Machine-learning estimates for possibly hypothetical materials.

Tl2PbSb in Pbcm, neutral vacant Tl site (Va_{Tl}), Tl-rich by ML-r2SCAN -> ΔE_f 0.59 eV
Mg2C in Fm-3m, Al-for-C substitution (Al_{C}) by ML-HSE06 (remark: further charges may be stable) -> donor level (+1/0) above E_v 0.83 eV